Estimates, from a fitted model

Columns: ML-estimated formation enthalpy [eV atom⁻¹]; ML-estimated Debye temperature Θ_D [kelvins]
KAsS2: -0.73, 190
Y2Pb4O7: -2.1, 220
Fe17Se18: -0.35, 200
Ni3WO6: -1.7, 480
Eu3Fe4P4Sb: -0.9, 320
CsSe2: -0.8, 120
La2Hg3Br12: -1.4, 130
SrB2: -0.27, 570
PtZr2: -0.8, 200
Br6Cs2EuHg2I2: -1.4, 97
AlGaSn3F18: -2.9, 350
ZnPbO3 (R3c): -1.3, 350